Surrogate-model predictions

ML-estimated r2SCAN+rVV10 gives hexagonal niobium gallium carbide (0001) deposited on orthorhombic thallium iodide (010) (remark: this method failed a lab check: work of separation) an ideal work of separation of 1.22 J/m².